A fitted model's guesses.

(0 1 0) PbN3Cl surface (P21/m); ML-r2SCAN+rVV10; ionization potential: 6.72 eV
a-SiO2/a-HfO2 interface with Pb–Sm oxide interlayer (cation ratio 75:25); ML-DFT (r2SCAN) (remark: a learned potential made the glass; this method failed a lab check; the HfO2 is largely crystalline); Vth change: -0.814 V
Ca2SnI6 (P-31m); ML-HSE06+D3; E_f: -1.37 eV per atom
AlCuO2 (R-3m); ML-DFT (r2SCAN); electronic part of the relative permittivity at the r²SCAN level: 5.19
(0001) PtRh2La3 surface (P63/mmc); ML-DFT (r2SCAN); surface formation energy: 0.92 J m-2
LiCdCoO3 (P-1); ML-DFT (r2SCAN); isotopically pure average lattice thermal conductivity at room temperature (r2SCAN, BTE): 6.8 W m⁻¹ K⁻¹
amorphous Ge0.58Ta0.32Al0.1O1.93N0.12; ML-DFT (r2SCAN) (remark: a learned potential made the glass); energy of formation (E_form): -2.39 eV per atom
La3Pt5 (Cmmm), (221) surface; an ML model of the study of adsorption in HSE06+D4 (starting from r2SCAN's structures); H adsorption energy (HSE06+D4): -0.68 eV
Mo3P2 (Cmmm), (101) surface; ML-DFT (r2SCAN); surface formation energy: 1.73 J m-2
mullite-type Ga4Bi2O9; ML-hybrid DFT (HSE06); predicted E_g: 4.25 eV
W12RuMo4V15 (Amm2); ML-DFT (r2SCAN); modulus of rigidity: 91 GPa
tetragonal InGaAs2(100) [zincblende (110)]/bixbyite Gd2O3(110) interface; ML-r2SCAN+rVV10 (remark: this method failed a lab check); interface separation energy: 0.80 J m-2
amorphous P2O5–Nb2O5 (51 mol% P2O5, 49 mol% Nb2O5); ML-r2SCAN+rVV10 (remark: a learned potential made the glass); elastic modulus: 58 GPa
(1 0 1) B5Al6 surface (Immm); ML-DFT (r2SCAN); work function φ: 4.14 eV
(1 0 1) SnPd4Mn3 surface (I4/mmm); an ML model of the study of adsorption in HSE06+D4 (starting from r2SCAN+rVV10's structures); HSE06-D4 adsorption energy of CO: -1.18 eV
Pr2SnS5 (Pbam); ML-DFT (r2SCAN); m_h*: 0.80 m_0
(1 0 -1) GaYBa2S5 surface (P-1), from the bulk band edges; ML-hybrid DFT (HSE06); ionization potential: 5.24 eV
SrZrO3/NaNbO3 on AgNbO3(001); an ML model of a dielectric-dependent hybrid with spin–orbit coupling (remark: this method failed a lab check); ΔE_v (first layer relative to the second layer): -0.36 eV
(0 0 1) Cu3OCl surface (Cmme); an ML model of the study of adsorption in HSE06 (starting from r2SCAN+rVV10's structures); E_ad of S using HSE06: 0.35 eV
(1 1 1) IrSb2 surface (Fm-3m); ML-DFT (r2SCAN); DFT-r2SCAN adsorption energy of atomic hydrogen: -0.31 eV
MoF4 (C2/c); ML-optB86b-vdW; E_f: -2.57 eV per atom
Cd2In2Te5 (P2/m); ML-r2SCAN+rVV10; effective mass of electrons: 0.183 m_0
Mo/ZnO(10-10); ML-r2SCAN with HSE06 band edges (remark: this method failed a lab check); Schottky barrier Φ_n: -0.04 eV
amorphous Sn21As12C22Se45 (at.%); ML-r2SCAN+rVV10 (remark: a learned potential made the glass); formation energy relative to the pure elements: -0.21 eV per atom